Surrogate-model predictions

| Formula | Theory | Work of separation [J/m²] |
|---|---|---|
| hexagonal HfB2(11-20)/cubic Mo3Ga(100) interface | ML-r²SCAN+rVV10 | 4.12 |